The following values are all machine-learning estimates of the named functional's results, rather than calculations or measurements. Some random noise has been added.

Within the surrogate HSE approximation, the binding energy of the complex for neutral defects (positive if bound) for interstitial Ag next to interstitial Pt in diamond cubic Si (Fd-3m) takes the value 1.0 eV.
The surrogate HSE pairing energy (neutral defects, > 0 is attractive) for the Cd(Si)-Crᵢ complex in alpha-quartz SiO₂ is 8.3 eV.
Here the separation energy per unit area (after relaxation, impurity kept on the side that minimizes the energy) for Nb(110) on Ti-terminated Ti2AlN(0001) with 13.1 atoms/nm² of B where the two meet (remark: this method has passed no lab check, and failed one on pairs that react) is given by surrogate r2SCAN+rVV10 as 5.74 J m-2.
For Ge substituting for Si at the interface that Si(001) forms with Sc3Si5 (remark: an idealized interface), surrogate r²SCAN gives the interface segregation energy (referenced to the dopant inside the semiconductor, negative if the best interface site attracts it) as -0.4 eV.
What does surrogate r²SCAN give for the interface segregation energy of C occupying one Si site at the interface of SiGe(001) with an overlayer of Sc5Si3 (remark: an idealized interface)? about -1.8 eV.
The entry for Ag(001) on tetragonal zirconia-type ZrO2(001) with 1.00 ML of F where the two meet (remark: not checked against measurements) records the surrogate r²SCAN work of separation after relaxation as about 1.2 J m-2.
The table lists the surrogate HSE pair binding energy for neutral defects (positive if bound) for interstitial Au next to interstitial C in BN (F-43m) as about 3.30 eV.
For the In(101)/SrO(001) interface with 3.4e14 Cl atoms per square centimetre (remark: not checked against measurements), we find the surrogate r²SCAN relaxed work of separation to be 0.79 J m-2.
In this work, the pair binding energy for neutral pair from neutral constituents (positive if bound) for a Li–Na defect pair (Li_{i}–Na_{i}) in diamond cubic silicon at the surrogate HSE level is about 0.90 eV.
Applied to one Sn atom in place of a host Ge atom at the interface that Ge(111) forms with Cr3Ge (A15) (remark: an idealized interface), surrogate r²SCAN gives the segregation energy as -0.3 eV.
Surrogate HSE complex binding energy for neutral defects (energy cost of separating the pair) for interstitial Ag next to interstitial Ru in diamond-cubic Ge (Fd-3m): about 0.8 eV.
Note that the surrogate HSE E_b (neutral defects, energy released on pairing) for substitutional As on the Ge site adjacent to substitutional Fe on the Si site in zincblende Si0.5Ge0.5 (ordered alloy structure) is 1.87 eV.
We report the surrogate HSE binding energy (positive if they attract) (between neutral defects) for the La–Ru complex (La(Si)–Ruᵢ) in zincblende SiGe (F4̄3m, no. 216, an ordered alloy) as about 1.8 eV.
